Estimates, from a fitted model

# ML-estimated enthalpy of formation from the elements [eV/atom]
AuI3 | -0.06
HfBi | -0.44
I4O | -0.15
Ba3CaRe2O9 | -2.66
CaW0.84Mo0.16O4 | -2.77
Li6CuSO7 | -2.05
Li3P11 | -0.31
Mg3(VS4)2 (No. 14) | -1.18
CaCeO3 | -3.56
Zn2TeO4 | -1.52
CoB3O6 | -2.37
Eu2Mn4Ga6O19 | -2.38
CsNaPbF6 | -2.54
NaCl3 | -1.06
SePt2 | -0.14
V8Al41 | -0.18
CoSi3 | -0.19
Ni17S4 | -0.18
CdSn4 | -0.02
CsAuF4 | -1.88
TlBr3 | -0.58
Rb3PTe4 | -0.78
FeNiPO4 | -1.96
Ti2SeF14 | -2.73
Fm-3m Si2Rh | -0.50
Ag20As2Se15 | -0.15
CaHfF6 | -4.10
ScSr2 | 0.06
CoMg3 | -0.01
CaOs2 | -0.03
LaSe1.9S0.1 | -1.93
Ba5Sr2Zn7O14 | -2.42